# Learned estimates of DFT results for possibly hypothetical materials (not calculations)

Crystal; Symmetry; Case; Theory; Remark; Result
SrRh2Se4; Pca21; (101) surface; ML-r²SCAN+D4; -; ionization energy 4.61 eV
SrV gate on Al₂O₃; -; -; ML-r2SCAN; a learned potential made the glass; unrelaxed W_ad 2.45 J/m²
Mg₁₅ZnS₁₆; P4̄2m, No. 111; -; ML-r2SCAN; -; static dielectric constant κ 6.45
La₆SnO₁₂; P1̄, No. 2; -; ML-PBEsol; -; B_0 120 GPa